Estimated by a model fitted to DFT

When the α-cristobalite-type SiO<sub>2</sub>(001)/Cu(111) interface is calculated with ML-estimated r2SCAN+rVV10 (remark: this method failed a lab check: a work of adhesion's change between two substrates), the work of separation (WoS) is 1.51 J/m2.
When P63/mmc Ru(0001) on Pnnm InS(100) is calculated with ML-estimated r2SCAN+rVV10 (remark: this method failed a lab check: work of separation), the work of interfacial separation is 1.93 J/m2.
We ran ML-estimated r2SCAN+rVV10 on a film of FeAl<sub>6</sub>(111) on YbPd(110) and found that its work of interfacial separation is 2.52 J/m2.
When P42/nmc ZrO2(101) on Pnma BaCO3(001) is calculated with ML-estimated r2SCAN+rVV10, the work of interfacial separation is 0.41 J/m2.
When a film of PtAl(110) on TlErS<sub>2</sub>(0001) is calculated with ML-estimated r2SCAN+rVV10 (remark: this method failed a lab check: work of separation), the work of interfacial separation is 0.8 J/m2.
We ran ML-estimated r2SCAN+rVV10 on a film of Si(110) on HfGeTe<sub>4</sub>(010) and found that its work of interfacial separation is 0.8 J/m2.
When Cmcm FeAl6(100) on P-4m2 InGaSb2(100) [zincblende (110)] is calculated with ML-estimated r2SCAN+rVV10 (remark: this method failed a lab check: work of separation), the work of interfacial separation is 1.25 J/m2.
We ran ML-estimated r2SCAN+rVV10 on a film of BaNb<sub>7</sub>O<sub>9</sub>(001) on V<sub>2</sub>AlC(10-10) and found that its work of interfacial separation is 1.24 J/m2.
We ran ML-estimated r2SCAN+rVV10 on a film of SrS<sub>2</sub>(001) on CdZnTe<sub>2</sub>(112) [zincblende (110)] and found that its work of interfacial separation is 0.6 J/m2.
When a film of PdHg(101) on RbTmO<sub>2</sub>(10-14) is calculated with ML-estimated r2SCAN+rVV10 (remark: this method failed a lab check: work of separation), the work of interfacial separation is 0.66 J/m2.
We ran ML-estimated r2SCAN+rVV10 on a film of ScGe(111) on BiGaO<sub>3</sub>(001) (remark: this method failed a lab check: work of separation) and found that its work of interfacial separation is 1.3 J/m2.
When the NbN(001)/Ba(110) interface is calculated with ML-estimated r2SCAN+rVV10 (remark: this method has passed no lab check, and failed one on pairs that react), the work of separation (WoS) is 1.11 J/m2.
When a film of Mo<sub>2</sub>C(010) on NdCd(111) is calculated with ML-estimated r2SCAN+rVV10, the work of interfacial separation is 3.44 J/m2.
When a film of LaNi<sub>2</sub>(100) on LiPb(11-20) is calculated with ML-estimated r2SCAN+rVV10, the work of interfacial separation is 1.61 J/m2.
When a film of FePt(101) on NbAs<sub>2</sub>(20-1) is calculated with ML-estimated r2SCAN+rVV10, the work of interfacial separation is 2.77 J/m2.
When a film of Ba<sub>2</sub>In<sub>2</sub>O<sub>5</sub>(100) on AgAlSe<sub>2</sub>(101) is calculated with ML-estimated r2SCAN+rVV10, the work of interfacial separation is 2.61 J/m2.